Note: every value here is a machine-learned estimate of the named method's result; none was calculated or measured. Some random noise has been added.

With exchange and correlation described by ML-HSE06 hybrid DFT, the pairing energy (energy cost of separating the pair) for neutral pair from neutral constituents for Mn on Si's site next to S on Si's site in diamond cubic Si (Fd-3m) is 2.4 eV.
Going by ML-HSE06 hybrid DFT, the cumulative binding energy for a vacant site bordered by one Si and two P in substitutional positions in Ge (germanium) (remark: all defects neutral) should be 2.83 eV.
ML-HSE06 hybrid DFT predicts the binding energy (positive if they attract) (between neutral defects) for Sb(Si)–Zn(i) in zinc-blende Si0.5Ge0.5 (ordered arrangement of the alloy atoms) to be 0.9 eV.
According to ML-HSE06 hybrid DFT, the binding energy (positive if they attract) (between neutral defects) for the N–N complex (N_Si–N_i) in zincblende Si0.5Ge0.5 (compositionally ordered alloy) equals 1.47 eV.
ML-HSE06 hybrid DFT predicts the binding energy E_b (isolated defects minus complex) for neutral pair from neutral constituents for the aluminum-chlorine pair (Al_Si–Cl_i) in elemental silicon-I to be 1.03 eV.
The ML-HSE06 hybrid DFT value of the pair binding energy (positive = bound) for neutral defects for an Oᵢ-Mn_Ge pair in Ge is 1.3 eV.
System: Sc replacing Si next to Ag replacing Si in zincblende SiGe (long-range-ordered alloy); functional: ML-HSE06 hybrid DFT; binding energy (positive if they attract) (between neutral defects): 0.4 eV.
Result for the complex formed when an extra Hf atom between lattice sites joins a complex of one vacancy and two In on adjoining lattice sites in Si-I, ML-HSE06 hybrid DFT level, neutral-interstitial binding energy: 1.8 eV.
Based on ML-HSE06 hybrid DFT, the binding energy of the complex (energy released on pairing) for neutral defects for Ca on Ge's site next to Pd on Ge's site in zinc-blende SiGe (F-43m, an ordered alloy) is estimated at about 1.0 eV.
The ML-HSE06 hybrid DFT number for the incremental interstitial binding energy of the complex formed when a single S interstitial joins a vacant site bordered by one Be in substitutional positions in diamond-cubic Ge (Fd-3m) (remark: all defects neutral) is 4.2 eV.
For Mo on Si's site next to interstitial Pt in diamond cubic Si (Fd-3m), we find the ML-HSE06 hybrid DFT pairing energy (neutral pair from neutral constituents, energy cost of separating the pair) to be 1.62 eV.
The short answer is that the ML-HSE06 hybrid DFT binding energy (positive if they attract) (between neutral defects) for interstitial Au next to interstitial N in diamond-cubic Ge (Fd-3m) is about 1.7 eV.
Within the ML-HSE06 hybrid DFT approximation, the binding energy E_b (positive means attraction) for neutral defects for a Fe–Fe defect pair (Fe_i–Fe_i) in Ge takes the value 1.50 eV.
System: the Sc–N complex (Scᵢ–Nᵢ) in zinc-blende Si₀.₅Ge₀.₅ (an ordered alloy); functional: ML-HSE06 hybrid DFT; pairing energy for neutral pair from neutral constituents (positive means attraction): 2.7 eV.
For the complex binding energy (energy cost of separating the pair) for neutral defects for a substitutional Nb atom complexed with interstitial Cr (Nb_Ge–Cr_i) in diamond-cubic germanium, the ML-HSE06 hybrid DFT value is about 1.80 eV.
